Estimated by a model fitted to DFT

surrogate r2SCAN+rVV10 gives Pb(110) (Fm$\bar{3}$m) covered by TaSe$_{3}$(10$\bar{2}$) (P2$_{1}$/m) a work of separation of 0.7 J/m².
surrogate r2SCAN+rVV10 predicts that Ni$_{2}$In$_{3}$(10$\bar{1}$0) (P$\bar{3}$m1) covered by Nb$_{2}$GaC(0001) (P6$_{3}$/mmc) has a work of separation of 3.94 J/m².
surrogate r2SCAN+rVV10 gives Fm-3m Pt(111) on R-3c Ti2O3(0001) a work of separation of 3.31 J/m².
surrogate r2SCAN+rVV10 predicts that Zn$_{2}$SnO$_{4}$(010) (Imma) [spinel (110)] covered by VB(010) (Cmcm) (remark: this method failed a lab check: work of separation) has a work of separation of 4.18 J/m².
surrogate r2SCAN+rVV10 predicts that CdS(110) (F$\bar{4}$3m) covered by TaSe$_{3}$(001) (P2$_{1}$/m) (remark: this method failed a lab check: work of separation) has a work of separation of 0.34 J/m².
surrogate r2SCAN+rVV10 gives P63/mmc Ti2AlN(10-10) on Im-3m V(110) a work of separation of 2.73 J/m².
surrogate r2SCAN+rVV10 predicts that NbN(10$\bar{1}$0) (P$\bar{6}$m2) covered by Zr$_{2}$Ni(110) (I4/mcm) has a work of separation of 3.66 J/m².
surrogate r2SCAN+rVV10 gives CsAu(100) (Pm$\bar{3}$m) covered by BaMgF$_{4}$(010) (Cmc2$_{1}$) a work of separation of 0.38 J/m².
surrogate r2SCAN+rVV10 gives Ba$_{2}$ZnSb$_{2}$(010) (Ibam) covered by Ni(100) (Fm$\bar{3}$m) (remark: this method failed a lab check: work of separation) a work of separation of 1.79 J/m².
surrogate r2SCAN+rVV10 gives Mo$_{2}$B(101) (I4/mcm) covered by TaB(010) (Cmcm) a work of separation of 5.76 J/m².
surrogate r2SCAN+rVV10 predicts that ZnSnP$_{2}$(100) (I$\bar{4}$2d) covered by Si(110) (Fd$\bar{3}$m) has a work of separation of 1.61 J/m².
surrogate r2SCAN+rVV10 gives V$_{3}$Sn(100) (Pm$\bar{3}$n) covered by Zr$_{9}$S$_{2}$(001) (I4$_{1}$/amd) a work of separation of 3.86 J/m².
surrogate r2SCAN+rVV10 gives CaUO$_{4}$(01$\bar{1}$2) (R$\bar{3}$m) covered by TiRu(111) (Pm$\bar{3}$m) (remark: this method failed a lab check: work of separation) a work of separation of 2.52 J/m².
surrogate r2SCAN+rVV10 predicts that Ti$_{5}$Al$_{2}$C$_{3}$(0001) (R$\bar{3}$m) covered by Nb$_{5}$N$_{6}$(10$\bar{1}$0) (P6$_{3}$/mcm) has a work of separation of 4.1 J/m².
surrogate r2SCAN+rVV10 gives Mg(0001) (P6$_{3}$/mmc) covered by Ta$_{2}$B(001) (I4/mcm) a work of separation of 2.51 J/m².
surrogate r2SCAN+rVV10 gives ScAl$_{3}$(110) (Pm$\bar{3}$m) covered by LuS(100) (Fm$\bar{3}$m) a work of separation of 1.31 J/m².
surrogate r2SCAN+rVV10 gives Pm-3m ZrRh3(100) on Pnma CaSnO3(001) (remark: this method failed a lab check: work of separation) a work of separation of 2.78 J/m².
surrogate r2SCAN+rVV10 gives BiI$_{3}$(01$\bar{1}$2) (R$\bar{3}$) covered by Cr$_{2}$AlC(0001) (P6$_{3}$/mmc) (remark: this method failed a lab check: work of separation) a work of separation of 2.05 J/m².
surrogate r2SCAN+rVV10 predicts that C2/m CoGe(110) on C2/m TaAs2(20-1) has a work of separation of 2.38 J/m².
surrogate r2SCAN+rVV10 gives Nb$_{3}$Ge(111) (Pm$\bar{3}$n) covered by Pd$_{4}$S(001) (P$\bar{4}$2$_{1}$c) a work of separation of 4.58 J/m².
surrogate r2SCAN+rVV10 gives Pm-3m LaSn3(111) on P63/mmc Sr(0001) a work of separation of 1.47 J/m².
surrogate r2SCAN+rVV10 gives Pr$_{2}$O$_{2}$Te(103) (I4/mmm) covered by RuAl$_{2}$(001) (Fddd) a work of separation of 1.25 J/m².
surrogate r2SCAN+rVV10 gives Pm-3m CsBr(110) on Pnma YCrO3(100) a work of separation of 0.59 J/m².
surrogate r2SCAN+rVV10 gives WN(10$\bar{1}$0) (P$\bar{6}$m2) covered by ZrNi$_{3}$(10$\bar{1}$0) (P6$_{3}$/mmc) a work of separation of 2.89 J/m².
surrogate r2SCAN+rVV10 gives PtSe$_{2}$(0001) (P$\bar{3}$m1) covered by PrH$_{2}$(110) (Fm$\bar{3}$m) a work of separation of 1.22 J/m².
surrogate r2SCAN+rVV10 predicts that LaPb$_{3}$(100) (Pm$\bar{3}$m) covered by In(110) (I4/mmm) has a work of separation of 1.19 J/m².
surrogate r2SCAN+rVV10 gives TaTe$_{2}$(20$\bar{1}$) (C2/m) covered by Fe$_{2}$B(211) (I4/mcm) a work of separation of 1.02 J/m².
surrogate r2SCAN+rVV10 gives Li$_{2}$Te(111) (Fm$\bar{3}$m) covered by CoGe$_{2}$(111) (Cmce) (remark: this method failed a lab check: work of separation) a work of separation of 0.42 J/m².
surrogate r2SCAN+rVV10 predicts that MgCl$_{2}$(0001) (P$\bar{3}$m1) covered by Ti(0001) (P6$_{3}$/mmc) (remark: this method failed a lab check: work of separation) has a work of separation of 0.27 J/m².
surrogate r2SCAN+rVV10 gives Sr$_{3}$V$_{2}$O$_{8}$(0001) (R$\bar{3}$m) covered by Rh(111) (Fm$\bar{3}$m) (remark: this method failed a lab check: work of separation) a work of separation of 0.78 J/m².
surrogate r2SCAN+rVV10 predicts that ZrCoBi(110) (F$\bar{4}$3m) covered by SmRh(110) (Pm$\bar{3}$m) (remark: this method failed a lab check: work of separation) has a work of separation of 2.72 J/m².
surrogate r2SCAN+rVV10 gives Fddd TiSi2(010) on P63/mmc Lu(10-10) a work of separation of 3.22 J/m².